Estimates, from a fitted model

# ML-estimated elastic constant C11 [gigapascals]; ML-estimated bulk modulus K [GPa]
Al0.4Sc0.6N: 380 200
Fe2CaS4: 70 42
AlVB: 360 180
CsKCl2: 38 17
Co0.03Pt0.97: 340 290
BaLuGaNiO5: 250 130
Mn3Cr1.2Fe0.8Si3O12: 250 160
Dy0.632Ho5.688Al0.8Re0.88: 90 57
Zr0.96Nb0.04C0.94: 470 220
Zn2FeTe3: 69 42
Ti3Ge2C2: 290 170
Zr3.5Sn0.5: 160 100
Zn2AgCsSe3: 51 29
K2Sb2Ru2O7: 80 47
In0.85Sc0.15N (P6_3mc): 220 130
HfBr4: 23 12
Rb2TaF7: 36 19
Ba5Ga3F19: 90 51
Ag6GeSeO8: 90 80
Pt3Ru: 370 280
Nb2CoPb3O9: 170 120
CuRbF3: 72 49
ZnRbCl3: 28 16
SnErH5: 80 40
Co3Ge (Pm-3n): 290 200
Ni2Ge: 230 180
SBr4: 11 9
Os0.4Pt0.6: 518 320
Ni0.76Rh1.24: 350 230
Sr0.081Mg0.0662Cr1.9Fe2.925Cu0.0028Si3O12: 290 170
PtNi5: 270 200
ZnTiTa: 200 140